Estimates for ideal, clean interfaces

Pm-3m NdZn(100) on Pm-3m TbHg(110) / ML-r2SCAN+rVV10 / ideal work of separation 2.5 J m-2
R-3m PdCoO2(01-12) on I4/mcm TiSb2(112) / ML-r2SCAN+rVV10 / ideal work of separation 1.88 J m-2
Rh(111) [Fm$\bar{3}$m] with a W(110) [Im$\bar{3}$m] overlayer / ML-r2SCAN+rVV10 / ideal work of separation 5.93 J m-2
Sm$_2$O$_2$Se(01$\bar{1}$1) [P$\bar{3}$m1] with a VIr$_3$(100) [Pm$\bar{3}$m] overlayer / ML-r2SCAN+rVV10 (remark: this method failed a lab check: work of separation) / ideal work of separation 2.37 J m-2
V$_2$C(010) [Pbcn] with an YB$_4$(100) [P4/mbm] overlayer / ML-r2SCAN+rVV10 / ideal work of separation 3.19 J m-2
P21/m ZrSe3(001) on P63/mmc CuScO2(11-20) / ML-r2SCAN+rVV10 / ideal work of separation 0.48 J m-2
Hf(0001) [P6$_3$/mmc] with a Ta$_5$Si$_3$(211) [I4/mcm] overlayer / ML-r2SCAN+rVV10 / ideal work of separation 4.07 J m-2
Cu(111) on VB(111) (CrB structure) / ML-r2SCAN+rVV10 (remark: this method has passed no lab check, and failed one on pairs that react) / ideal work of separation 3.66 J m-2
I41/amd Sn(101) on P42/mnm ZnSb2O6(101) / ML-r2SCAN+rVV10 (remark: this method failed a lab check: work of separation) / ideal work of separation 1.29 J m-2
Be(0001)/Pb-terminated PbTiO$_3$(100) (tetragonal perovskite type) stack / ML-r2SCAN+rVV10 (remark: this method failed a lab check: a work of adhesion's change between two substrates) / ideal work of separation 0.59 J m-2
Mg$_2$PN$_3$(100) [Cmc2$_1$] with a ZrRu(110) [Pm$\bar{3}$m] overlayer / ML-r2SCAN+rVV10 (remark: this method failed a lab check: work of separation) / ideal work of separation 1.62 J m-2
PrCd(111) [Pm$\bar{3}$m] with a Cu(110) [Fm$\bar{3}$m] overlayer / ML-r2SCAN+rVV10 / ideal work of separation 2.58 J m-2
HfO$_2$(010) [Pbca] with a Cr$_2$O$_3$(01$\bar{1}$2) [R$\bar{3}$c] overlayer / ML-r2SCAN+rVV10 / ideal work of separation 3.02 J m-2
InP(110) [F$\bar{4}$3m] with a NdAlO$_3$(10$\bar{1}$4) [R$\bar{3}$c] overlayer / ML-r2SCAN+rVV10 / ideal work of separation 0.82 J m-2
Ba(110) on WO3(001) (monoclinic tungsten trioxide structure) / ML-r2SCAN+rVV10 (remark: this method failed a lab check: a work of adhesion's change between two substrates) / ideal work of separation 2.57 J m-2
CsCuO(100) [Cmcm] with a Fe$_2$B(001) [I4/mcm] overlayer / ML-r2SCAN+rVV10 (remark: this method failed a lab check: work of separation) / ideal work of separation 1.01 J m-2
RbH(110) [Fm$\bar{3}$m] with a Sc$_4$C$_3$(110) [I$\bar{4}$3d] overlayer / ML-r2SCAN+rVV10 / ideal work of separation 1.15 J m-2
TlF(100) [Pbcm] with a ZnIn$_2$Se$_4$(100) [I$\bar{4}$] overlayer / ML-r2SCAN+rVV10 / ideal work of separation 0.14 J m-2
P-4m2 InGaAs2(112) [zincblende (110)] on P63/mmc InGaO3(0001) / ML-r2SCAN+rVV10 / ideal work of separation 1.4 J m-2
Ti$_3$AlC$_2$(0001) [P6$_3$/mmc] with an YCo$_5$(11$\bar{2}$1) [P6/mmm] overlayer / ML-r2SCAN+rVV10 / ideal work of separation 4.38 J m-2
Re(10$\bar{1}$1) [P6$_3$/mmc] with a Mo$_3$Ge(100) [Pm$\bar{3}$n] overlayer / ML-r2SCAN+rVV10 / ideal work of separation 5.27 J m-2
Ta$_3$I$_7$(001) [Cmce] with a TaP(001) [I4$_1$md] overlayer / ML-r2SCAN+rVV10 (remark: this method failed a lab check: work of separation) / ideal work of separation 1.14 J m-2
Sb(0001)/TiO$_2$(101) (rutile structure) stack / ML-r2SCAN+rVV10 (remark: this method failed a lab check: a work of adhesion's change between two substrates) / ideal work of separation 0.3 J m-2
Si$_3$N$_4$(0001) [P6$_3$/m] with a Ti$_2$AlN(0001) [P6$_3$/mmc] overlayer / ML-r2SCAN+rVV10 (remark: this method failed a lab check: work of separation) / ideal work of separation 4.4 J m-2